* Mn2Co6Ca (space group C2/m): ML-r2SCAN meta-GGA real part ε_1 of the complex permittivity for 633 nm light -3.9
* Sr2In3Ag2 (space group C2/m): ML-r2SCAN meta-GGA real part ε_1 of the complex permittivity for 633 nm light -10.6
* HfTaSnN (space group Cmcm): ML-r2SCAN meta-GGA real part ε_1 of the complex permittivity for 633 nm light -1.5
* CaBe2Ge2-type BaPt2As2: ML-r2SCAN meta-GGA real part ε_1 of the complex permittivity for 633 nm light -2.1
* TiV2Mo6 (space group P-31m): ML-r2SCAN meta-GGA real part ε_1 of the complex permittivity for 633 nm light -3.0
* TaNb2Si2MoOs (space group C2/m): ML-r2SCAN meta-GGA real part ε_1 of the complex permittivity for 633 nm light 5.1
* Nb3Bi2 (space group I4/mmm): ML-r2SCAN meta-GGA real part ε_1 of the complex permittivity for 633 nm light 4.0
* LaPdZnIn2 (space group P4/nmm): ML-r2SCAN meta-GGA real part ε_1 of the complex permittivity for 633 nm light -6.5
* Au2Ag5Zn5 (space group Amm2): ML-r2SCAN meta-GGA real part ε_1 of the complex permittivity for 633 nm light -17.6
* In3Bi11 (space group Immm): ML-r2SCAN meta-GGA real part ε_1 of the complex permittivity for 633 nm light -23.7
* Pa5Rh2Pt (space group I4/mmm): ML-r2SCAN meta-GGA real part ε_1 of the complex permittivity for 633 nm light -10.9
* BaPt3Au2 (space group P6/mmm): ML-r2SCAN meta-GGA real part ε_1 of the complex permittivity for 633 nm light -2.4
* Mg2Zn28GaGe (space group P42): ML-r2SCAN meta-GGA real part ε_1 of the complex permittivity for 633 nm light -33.7
* SrAl6Sn2Pd3Rh2 (space group P-1): ML-r2SCAN meta-GGA real part ε_1 of the complex permittivity for 633 nm light -2.5
* SnTe2 (space group Ibam): ML-r2SCAN+rVV10 real part ε_1 of the complex permittivity for 633 nm light 10.6
* SrY4Au5 (space group P4/mmm): ML-r2SCAN meta-GGA real part ε_1 of the complex permittivity for 633 nm light -4.0